{"compound": "Ba₂MgHfS₅", "space_group": "Cmc2₁, orthorhombic", "method": "ML-HSE06 hybrid DFT", "predicted min. direct gap [eV]": 2.21}
{"compound": "PbGdCu₂P₂", "space_group": "P3̄m1, trigonal", "method": "ML-r2SCAN meta-GGA", "magnetic energy difference ΔE = E_other − E_FM (lowest-energy other order) [meV per magnetic atom]": 1}